Estimates for ideal, clean interfaces

1. rhombohedral RbLuO₂(10-14) grown on orthorhombic SrSi₆N₈(110): estimated r2SCAN+rVV10 work of separation 1.3 J/m²
2. Ir(001) on Ta-ended TaB2(0001) (aluminium diboride structure): estimated r2SCAN+rVV10 (remark: this method has passed no lab check, and failed one on pairs that react) work of separation 7.18 J/m²
3. orthorhombic NiSb₂(101) grown on tetragonal TaMoN(001): estimated r2SCAN+rVV10 work of separation 1.42 J/m²
4. trigonal Ta₂C(0001) grown on tetragonal Hf₃Te₂(001): estimated r2SCAN+rVV10 work of separation 1.76 J/m²
5. Fd-3m ZrMo2(100) on Immm V3B4(001): estimated r2SCAN+rVV10 work of separation 4.61 J/m²
6. R-3m Ca2PI(0001) on P63mc CdSe(0001)A: estimated r2SCAN+rVV10 work of separation 0.84 J/m²
7. P63/mmc Tc(0001) on I4/m Ta4N5(100): estimated r2SCAN+rVV10 work of separation 3.59 J/m²
8. trigonal PdTe₂(0001) grown on hexagonal NiSb(10-11): estimated r2SCAN+rVV10 work of separation 1.49 J/m²
9. tetragonal Pd₄Se(100) grown on orthorhombic Na₂PtO₂(001): estimated r2SCAN+rVV10 (remark: this method failed a lab check: work of separation) work of separation 1.12 J/m²
10. tetragonal TiH₂(101) grown on rhombohedral RbHoS₂(0001): estimated r2SCAN+rVV10 (remark: this method failed a lab check: work of separation) work of separation 0.21 J/m²
11. orthorhombic PtGe₂(110) grown on cubic AgBr(100): estimated r2SCAN+rVV10 (remark: this method failed a lab check: work of separation) work of separation 0.76 J/m²
12. tetragonal IrO₂(110) grown on cubic NdSe(100): estimated r2SCAN+rVV10 work of separation 3.1 J/m²
13. cubic Au(111) grown on orthorhombic Sc₂Se₃(001): estimated r2SCAN+rVV10 (remark: this method failed a lab check: work of separation) work of separation 0.95 J/m²
14. Pnma CaSnO3(010) on P21/c ZnAs2(100): estimated r2SCAN+rVV10 work of separation 1 J/m²
15. cubic ErMg(110) grown on cubic YPt₂(110): estimated r2SCAN+rVV10 work of separation 3.42 J/m²
16. Pt₃Sn(111) bonded to Sc-terminated ScB₂(11−21) (aluminium diboride type): estimated r2SCAN+rVV10 (remark: this method has passed no lab check, and failed one on pairs that react) work of separation 3.42 J/m²
17. tetragonal CsAuCl₃(112) grown on monoclinic ScTaO₄(110): estimated r2SCAN+rVV10 work of separation 0.33 J/m²
18. cubic ScS(100) grown on orthorhombic YScO₃(100): estimated r2SCAN+rVV10 (remark: this method failed a lab check: work of separation) work of separation 1.05 J/m²
19. P-31m Ta2N(0001) on Pm-3m MgAu(111): estimated r2SCAN+rVV10 work of separation 3.21 J/m²
20. cubic Pb(100) grown on hexagonal ThNi₂(10-11): estimated r2SCAN+rVV10 work of separation 1.8 J/m²
21. Al(111) bonded to IrSi(011) (MnP type): estimated r2SCAN+rVV10 (remark: this method has passed no lab check, and failed one on pairs that react) work of separation 2.6 J/m²
22. orthorhombic Ti₆Ge₅(011) grown on cubic CoGa(110): estimated r2SCAN+rVV10 work of separation 3.24 J/m²
23. cubic Nb(111) grown on cubic HoRh(110): estimated r2SCAN+rVV10 work of separation 3.29 J/m²
24. cubic Nb(111) grown on monoclinic LaNbO₄(22-1): estimated r2SCAN+rVV10 (remark: this method failed a lab check: work of separation) work of separation 2.03 J/m²